Please note that all values here are machine-learned estimates of the indicated method's results, not actual calculations or measurements. Some random noise has been added.

Property: interfacial dopant segregation energy; system: one gallium atom in place of a host Si atom at the buried interface of Ir-covered SiGe(110) (remark: an idealized interface); estimated DFT (r2SCAN) value: -1.0 eV.
According to estimated DFT (r2SCAN), the segregation energy (final minus initial energy as the dopant leaves the semiconductor interior for the best interface site) for a single arsenic atom replacing Si at the interface that Si(110) forms with HfGa3 (relaxed from COD 1522705) (remark: an idealized interface) equals -1.1 eV.
Entry for gold at an interstitial site sitting between the Rh2Ge film and the Ge(111) surface (remark: an idealized interface): estimated DFT (r2SCAN) interface segregation energy (referenced to the dopant inside the semiconductor, negative if the best interface site attracts it) = -2.6 eV.
We consider Pt2Si on Si(110) with the H_i defect at the interface (remark: an idealized interface), for which the estimated DFT (r2SCAN) segregation energy is -0.6 eV.
The estimated DFT (r2SCAN) interface segregation energy for tin on the Si sublattice sitting between the Zr2Ag film and the Si(001) surface (remark: an idealized interface) is about -0.98 eV.
In the estimated DFT (r2SCAN) description of one palladium atom in an interstitial position at the interface of Li on Si(001) (remark: an idealized interface), the interfacial segregation energy is about -2.0 eV.
The best-site segregation energy (interface minus semiconductor interior) for hafnium at an interstitial site at the plane of contact between MgIn and Si(001) (remark: an idealized interface), according to estimated DFT (r2SCAN), is -2.0 eV.
The best-site segregation energy (interface minus semiconductor interior) that estimated DFT (r2SCAN) assigns to an interstitial molybdenum atom at the Sb (arsenic type)/Si(110) interface (remark: an idealized interface) is -0.27 eV.
The table lists the estimated DFT (r2SCAN) best-site segregation energy for the Er3Si5 (AlB2 type with ordered vacancies)/Si(110) interface with boron occupying one Si site (remark: an idealized interface) as -0.55 eV.
The estimated DFT (r2SCAN) data give the segregation energy per dopant atom for interstitial iron at the plane of contact between Gd and Si(001) (remark: an idealized interface) as about -2.21 eV.
System: one gallium atom in place of a host Ge atom at the boundary between Ge(111) and a film of NiGe (MnP type) (remark: an idealized interface); functional: estimated DFT (r2SCAN); segregation energy per dopant atom: -0.5 eV.
The minimum segregation energy (interface minus semiconductor interior, at the most favourable site) for an interface between Lu (hcp) and Si(110) containing an interstitial chromium atom (remark: an idealized interface), according to estimated DFT (r2SCAN), is -1.48 eV.
Our estimated DFT (r2SCAN) estimate of the segregation energy (dopant energy at the best interface site minus that inside the semiconductor) for an interstitial carbon atom at the buried interface of Cr-covered SiGe(001) (remark: an idealized interface) is about -2.61 eV.
